A fitted model's guesses for real and hypothetical materials (not simulated directly).

compound	method	remark	result
VB/In2AsP(001) Schottky junction	ML-r2SCAN with HSE06 band edges	this method failed a lab check	n-type Schottky barrier height -0.02 eV
Si(110) [Fd-3m] covered by Xe(111) [Fm-3m], fit 2	ML-r2SCAN+rVV10	this method failed a lab check	work of separation W_sep 0.15 J m⁻²